{"compound": "ordered SiSe1.5S0.5", "space_group": "Cm, #8", "method": "ML-r2SCAN and r2SCAN+rVV10", "high-frequency dielectric constant ε_∞": 4.5}
{"compound": "LaWN3 (lanthanum tungsten nitride)", "space_group": "Pna21, #33", "method": "ML-r2SCANh", "high-frequency dielectric constant ε_∞": 10}
{"compound": "CsNiF3 (cesium nickel fluoride)", "space_group": "Pm-3m, #221", "method": "ML-DFT-HSE06", "high-frequency dielectric constant ε_∞": 2.6}
{"compound": "Sr2Ti11O24", "space_group": "P1", "method": "ML-DFT-r2SCAN", "high-frequency dielectric constant ε_∞": 5.2}
{"compound": "KBaHgSb (potassium barium mercury antimonide)", "space_group": "P4/nmm, #129", "method": "ML-HSE06, on the structure from B3LYP", "high-frequency dielectric constant (HSE06)": 11}
{"compound": "Cs3VF6 (cesium vanadium fluoride)", "space_group": "P21/c, #14", "method": "ML-r2SCAN+U and HSE06", "high-frequency dielectric constant ε_∞": 2.2}
{"compound": "Mg7TiSiO11", "space_group": "P2, #3", "method": "ML-DFT-HSE06", "high-frequency dielectric constant ε_∞": 3.2}
{"compound": "Mg3S4", "space_group": "Fm-3m", "method": "ML-r2SCAN and HSE06", "high-frequency dielectric constant ε_∞": 4.9}
{"compound": "RaMgPF", "space_group": "P4/nmm", "method": "ML-DFT-r2SCAN", "high-frequency dielectric constant ε_∞": 5.2}
{"compound": "Bi2LaAlO6 (bismuth lanthanum aluminum oxide)", "space_group": "P21/c, #14", "method": "ML-DFT-HSE06", "high-frequency dielectric constant ε_∞": 5.5}
{"compound": "BiAlO2Te", "space_group": "P4mm", "method": "ML-DFT-r2SCAN", "high-frequency dielectric constant ε_∞": 9}
{"compound": "ordered Ba0.5Ca0.5Cd0.5Hg0.5P4", "space_group": "C2/c, #15", "method": "ML-r2SCANh", "high-frequency dielectric constant ε_∞": 9}
{"compound": "Ti3Cr2Os2O17 (titanium chromium osmium oxide)", "space_group": "P1, #1", "method": "ML-DFT-HSE06", "high-frequency dielectric constant ε_∞": 6.0}
{"compound": "BiSc(BO3)2", "space_group": "R-3", "method": "ML-DFT-r2SCAN", "high-frequency dielectric constant ε_∞": 4.1}
{"compound": "ordered In0.75Ga1.25O3", "space_group": "Ia-3d, #230", "method": "ML-DFT-HSE06", "high-frequency dielectric constant ε_∞": 3.9}
{"compound": "Zn3InGaN4", "space_group": "P1", "method": "ML-DFT-r2SCAN", "high-frequency dielectric constant ε_∞": 7.8}
{"compound": "ZnGaAlTe4 (zinc gallium aluminum telluride)", "space_group": "I-4, #82", "method": "ML-DFT-r2SCAN", "high-frequency dielectric constant ε_∞": 8}
{"compound": "BaAl2(Nb2O7)2", "space_group": "P-1, #2", "method": "ML-DFT-HSE06", "high-frequency dielectric constant ε_∞": 3.2}
{"compound": "Mg3Te2S", "space_group": "P3m1, #156", "method": "ML-DFT-r2SCAN", "r2SCAN high-frequency relative permittivity": 4.7}
{"compound": "V2In2Ni3O10 (vanadium indium nickel oxide)", "space_group": "P21/m, #11", "method": "ML-DFT-HSE06", "high-frequency dielectric constant ε_∞": 5.0}
{"compound": "TlAuCd2S4 (thallium gold cadmium sulfide)", "space_group": "Pmn21, #31", "method": "ML-DFT-r2SCAN", "r2SCAN high-frequency relative permittivity": 7.6}
{"compound": "GaTaO4", "space_group": "P21/c", "method": "ML-DFT-r2SCAN", "high-frequency dielectric constant ε_∞": 4.9}
{"compound": "BaHfSe3 (barium hafnium selenide)", "space_group": "C2/c, #15", "method": "ML-HSE06, on the structure from r2SCAN+rVV10", "high-frequency dielectric constant (HSE06)": 7.8}
{"compound": "NaLuO2 (sodium lutetium oxide)", "space_group": "R-3m, #166", "method": "ML-DFT-HSE06", "high-frequency dielectric constant ε_∞": 3.2}